Al5C3P (space group P63mc), Al vacancy, in the growth that favours it most by ML-r2SCAN with HSE06 band edges (remark: further charges may be stable) => defect formation energy with E_F halfway between the VBM and CBM 2.79 eV
MgO (space group Fm-3m), F on O's site, in the growth that favours it most by ML-r2SCAN with HSE06 band edges (remark: further charges may be stable) => defect formation energy with E_F halfway between the VBM and CBM -0.53 eV
ordered Mg₀.₂₅Cd₀.₇₅S (space group P4̄3m, no. 215), Al_Mg defect, at the defect's most favorable μ limit by ML-r2SCAN+rVV10 with HSE06 band edges (remark: further charges may be stable) => defect formation energy with E_F halfway between the VBM and CBM -0.79 eV
ordered Hf₀.₂₅Zr₀.₇₅O₂ (space group P1, no. 1), Cuᵢ defect by an ML model of the study of a defect (r2SCAN, against HSE06's band edges, with one trapped carrier's self-interaction removed) (remark: further charges may be stable) => formation energy of the defect with the Fermi level at mid-gap, under growth conditions that favour it 3.14 eV
Sn3O3P2 (space group Amm2), Sb on Sn's site by an ML model of the study of a defect (r2SCAN, against HSE06's band edges) (remark: further charges may be stable) => formation energy of the defect with the Fermi level at mid-gap, under growth conditions that favour it 0.77 eV
LaCuSn₂Bi₂O₁₂ (space group Ama2, no. 40), V_O defect, at the defect's most favorable μ limit by ML-r2SCAN with HSE06 band edges (remark: further charges may be stable) => defect formation energy with E_F halfway between the VBM and CBM 0.56 eV
ordered Ge₀.₁₂₅Si₀.₈₇₅ (space group P4̄3m, no. 215), Hᵢ defect by an ML model of the study of a defect (r2SCAN, against HSE06's band edges) (remark: further charges may be stable) => formation energy of the defect with the Fermi level at mid-gap, under growth conditions that favour it 2.05 eV
BeGeP₂ (space group I4̄2d, no. 122), V_Be defect, at the defect's most favorable μ limit by ML-r2SCAN with HSE06 band edges (remark: further charges may be stable) => defect formation energy with E_F halfway between the VBM and CBM 2.33 eV
Sr4CaO5 (space group I4/m), Pd on Sr's site, in the growth that favours it most by ML-r2SCAN with HSE06 band edges (remark: further charges may be stable) => defect formation energy with E_F halfway between the VBM and CBM 1.53 eV
AgSeO3F (space group P21), F on O's site, in the growth that favours it most by ML-r2SCAN with HSE06 band edges (remark: further charges may be stable) => defect formation energy with E_F halfway between the VBM and CBM 0.54 eV
AgMgGaSe3 (space group Cm), V on Mg's site, in the growth that favours it most by ML-r2SCAN+rVV10 with HSE06 band edges (remark: further charges may be stable) => defect formation energy with E_F halfway between the VBM and CBM 1.00 eV
BaBi₂O₄ (space group P2₁/m, no. 11), Cl_O defect, at the defect's most favorable μ limit by ML-r2SCAN with HSE06 band edges (remark: further charges may be stable) => defect formation energy with E_F halfway between the VBM and CBM 1.09 eV
Cu₆Mg₃As₄S₁₂ (space group R3, no. 146), Li_Mg defect, at the defect's most favorable μ limit by ML-r2SCAN with HSE06 band edges (remark: further charges may be stable) => defect formation energy with E_F halfway between the VBM and CBM -0.45 eV
GaSb (space group Pbca, no. 61), Al_Sb defect, at the defect's most favorable μ limit by ML-r2SCAN with HSE06 band edges (remark: further charges may be stable) => defect formation energy with E_F halfway between the VBM and CBM 1.09 eV
Cu₃TaS₄ (space group P4̄3m, no. 215), Ni_Cu defect by an ML model of the study of a defect (r2SCAN, against HSE06's band edges) (remark: further charges may be stable) => formation energy of the defect with the Fermi level at mid-gap, under growth conditions that favour it 0.55 eV
Mn₂CdSnTe₃S (space group Cm, no. 8), V_Cd defect, at the defect's most favorable μ limit by ML-r2SCAN+rVV10 with HSE06 band edges (remark: further charges may be stable) => defect formation energy with E_F halfway between the VBM and CBM 0.55 eV
BaGe(PO4)2 (space group C2/m), Ba vacancy, in the growth that favours it most by ML-r2SCAN with HSE06 band edges (remark: further charges may be stable) => defect formation energy with E_F halfway between the VBM and CBM 0.11 eV
CaMg₃Se₄ (space group P3̄m1, no. 164), Nd_Ca defect, at the defect's most favorable μ limit by ML-r2SCAN+rVV10 with HSE06 band edges (remark: further charges may be stable) => defect formation energy with E_F halfway between the VBM and CBM -0.55 eV
Ag2BeSiTe2S2 (space group C2), S on Te's site, in the growth that favours it most by ML-r2SCAN with HSE06 band edges (remark: further charges may be stable) => defect formation energy with E_F halfway between the VBM and CBM 0.17 eV
BaBe₂Si₂Se₇ (space group Pmn2₁, no. 31), Al_Be defect, at the defect's most favorable μ limit by ML-r2SCAN with HSE06 band edges (remark: further charges may be stable) => defect formation energy with E_F halfway between the VBM and CBM 0.55 eV
Ag₂GeSe₂S (space group Cmc2₁, no. 36), Hᵢ defect by an ML model of the study of a defect (r2SCAN+rVV10, against HSE06's band edges) (remark: further charges may be stable) => formation energy of the defect with the Fermi level at mid-gap, under growth conditions that favour it 1.15 eV
NdSI (space group R3̄m, no. 166), Agᵢ defect by an ML model of the study of a defect (r2SCAN+rVV10, against HSE06's band edges) (remark: further charges may be stable) => formation energy of the defect with the Fermi level at mid-gap, under growth conditions that favour it 0.44 eV
Lu₃AlO₆ (space group R3̄, no. 148), Naᵢ defect by an ML model of the study of a defect (r2SCAN, against HSE06's band edges, with one trapped carrier's self-interaction removed) (remark: further charges may be stable) => formation energy of the defect with the Fermi level at mid-gap, under growth conditions that favour it 0.96 eV
ordered Mg₀.₅Zn₀.₅Se₀.₅S₀.₅ (space group P3m1, no. 156), Hᵢ defect, at the defect's most favorable μ limit by ML-r2SCAN with HSE06 band edges (remark: further charges may be stable) => defect formation energy with E_F halfway between the VBM and CBM 1.81 eV